A fitted model's guesses for real and hypothetical materials (not simulated directly).

compound & method & remark & work of separation per unit area [J/m²] \\
\hline
MgI2(0001) (P-3m1)/NiO(100) (Fm-3m) interface & ML-r2SCAN+rVV10 & this method failed a lab check & 0.39 \\
TaB(010) (Cmcm)/AgInTe2(110) (I-42d) interface & ML-r2SCAN+rVV10 & this method failed a lab check & 2.63 \\
P63/mmc BN(0001) on Fd-3m Si(100), fit 2 & ML-r2SCAN+rVV10 & this method failed a lab check & 0.30 \\
P4mm BaTiO3(100) on Pnma SrGd2O4(001) & ML-r2SCAN+rVV10 & this method failed a lab check & 1.87 \\
ZrS2(0001) (P-3m1)/MgO2H2(0001) (P-3m1) interface & ML-r2SCAN+rVV10 & this method failed a lab check & 0.27 \\
FePt(001) (P4/mmm)/Sb2Se3(100) (Pnma) interface & ML-r2SCAN+rVV10 & this method failed a lab check & 2.17 \\
YSi2(10-11) (P6/mmm)/V2O5(001) (P2_1/m) interface & ML-r2SCAN+rVV10 & this method failed a lab check & 1.98 \\
P63/mmc Ru(0001) on R-3m CdCN2(11-20) & ML-r2SCAN+rVV10 & this method failed a lab check & 1.55 \\
Au(110) (Fm-3m)/KLaTe2(10-14) (R-3m) interface & ML-r2SCAN+rVV10 & this method failed a lab check & 1.13 \\
ZnS(100) (F-43m)/InTaO4(11-1) (P2/c) interface, lattice match 3 & ML-r2SCAN+rVV10 & this method failed a lab check & 1.02 \\
AcH2(111) (Fm-3m)/Sr3Ti2O7(001) (I4/mmm) interface & ML-r2SCAN+rVV10 & this method failed a lab check & 0.95 \\
MgAu(110) (Pm-3m)/GeS(100) (Pnma) interface & ML-r2SCAN+rVV10 & this method failed a lab check & 0.70 \\
KF(100) (Fm-3m)/NaCl(110) (Fm-3m) interface & ML-r2SCAN+rVV10 & this method failed a lab check & 0.32 \\
Cr2AlC(0001) (P6_3/mmc)/Mn2Au(001) (I4/mmm) interface, lattice match 2 & ML-r2SCAN+rVV10 & this method failed a lab check & 4.05 \\
YNiSb(110) (F-43m)/SnSe(100) (Pnma) interface & ML-r2SCAN+rVV10 & this method failed a lab check & 1.11 \\
ScAs(100) (Fm-3m)/SrTe(100) (Fm-3m) interface, lattice match 2 & ML-r2SCAN+rVV10 & this method failed a lab check & 0.54 \\